Learned estimates of DFT results (not first-principles results):

Formula & Symmetry & Method & Remark & Largest atomic magnetic moment [Bohr magnetons] \\
\hline
Gd$_2$CrSbO$_7$ & No. 36 & ML-r2SCAN+U & - & 6.9 \\
PrCoNi4 & Cmmm & ML-r²SCAN & 4f moments left out & 1.91 \\
Mn-Pd-Cu-Na compound Mn$_3$Pd$_5$CuNa & No. 25 & ML-r²SCAN & - & 4.1 \\
V8O21 & Pc & ML-r2SCAN+U & - & 0.60 \\